Estimates for ideal, clean interfaces

Compound, Method, Remark, Result
tetragonal TiAl3 (001) on a cubic ScAl3 (100) substrate, surrogate r2SCAN+rVV10, -, ideal work of separation (W_sep) 3.3 J/m2
Pm-3n Mo3Ge(100) on P42/n Zr3Ge(100), surrogate r2SCAN+rVV10, -, ideal work of separation (W_sep) 4 J/m2
Pm-3m Ti3AlN(100) on Fd-3m Si(100), surrogate r2SCAN+rVV10, this method failed a lab check: work of separation, ideal work of separation (W_sep) 2.5 J/m2
Hf (0001) coating on TiN (110) (rock salt type), surrogate r2SCAN+rVV10, "this method has passed no lab check, and failed one on pairs that react", separation work 4.1 J/m2
Cmcm ZrSi2(021) on F-43m GaAs(110), surrogate r2SCAN+rVV10, this method failed a lab check: work of separation, ideal work of separation (W_sep) 1.2 J/m2
P-6m2 WC(10-10) on P21/c Ag2SiS3(001), surrogate r2SCAN+rVV10, this method failed a lab check: work of separation, ideal work of separation (W_sep) 0.9 J/m2
chalcopyrite CuBS2 (101) on a rhombohedral Ga2O3 (01-12) substrate, surrogate r2SCAN+rVV10, -, ideal work of separation (W_sep) 0.9 J/m2
B2 NdCd (111) on a tetragonal ZrH2 (101) substrate, surrogate r2SCAN+rVV10, -, ideal work of separation (W_sep) 1.7 J/m2
cubic TmAu (110) on an orthorhombic LaLuO3 (001) substrate, surrogate r2SCAN+rVV10, this method failed a lab check: work of separation, ideal work of separation (W_sep) 2 J/m2
P42/mnm RuO2(101) on Pnma PdGe(101), surrogate r2SCAN+rVV10, -, ideal work of separation (W_sep) 1.8 J/m2
Tl (0001) coating on Si-ended RuSi (111) (caesium chloride type), surrogate r2SCAN+rVV10, "this method has passed no lab check, and failed one on pairs that react", separation work 1.3 J/m2
CrB-type NiB (111) on an orthorhombic Pd3Te2 (010) substrate, surrogate r2SCAN+rVV10, -, ideal work of separation (W_sep) 2.1 J/m2
Cmcm YGe(010) on P63/mmc ZrNi3(10-10), surrogate r2SCAN+rVV10, -, ideal work of separation (W_sep) 3.2 J/m2
Zr (0001) coating on RuO2 (110) (rutile type), surrogate r2SCAN+rVV10, "this method has passed no lab check, and failed one on pairs that react", separation work 6.3 J/m2
Cmcm YSi(010) on I-42d CuInS2(103), surrogate r2SCAN+rVV10, this method failed a lab check: work of separation, ideal work of separation (W_sep) 2.1 J/m2
Fm-3m GeTe(100) on P41212 SiO2(100), surrogate r2SCAN+rVV10, -, ideal work of separation (W_sep) 1.5 J/m2
NaCl-type ThSe (100) on a trigonal Li2CeP2 (10-11) substrate, surrogate r2SCAN+rVV10, this method failed a lab check: work of separation, ideal work of separation (W_sep) 1.1 J/m2
Ca(001) on N-ended TaN(11−21) (ε-TaN structure), surrogate r2SCAN+rVV10, "this method has passed no lab check, and failed one on pairs that react", separation work 2.4 J/m2
fluorite-type PtIn2 (111) on a cubic LiBr (100) substrate, surrogate r2SCAN+rVV10, this method failed a lab check: work of separation, ideal work of separation (W_sep) 0.3 J/m2
Pt3Sn (111) coating on LaGaO3 (120) (orthorhombic perovskite type), surrogate r2SCAN+rVV10, this method failed a lab check: a work of adhesion's change between two substrates, separation work 1.3 J/m2
trigonal TiTe2 (0001) on a rhombohedral RbDyO2 (10-11) substrate, surrogate r2SCAN+rVV10, this method failed a lab check: work of separation, ideal work of separation (W_sep) 0.3 J/m2
rhombohedral Ni3S2 (10-11) on a cubic NaBr (100) substrate, surrogate r2SCAN+rVV10, this method failed a lab check: work of separation, ideal work of separation (W_sep) 0.7 J/m2
Pnma Ca2Si(001) on R-3c Al2O3(01-12), surrogate r2SCAN+rVV10, -, ideal work of separation (W_sep) 1.1 J/m2
CaCu5-type ThIr5 (10-10) on a cubic Ge (110) substrate, surrogate r2SCAN+rVV10, this method failed a lab check: work of separation, ideal work of separation (W_sep) 3.5 J/m2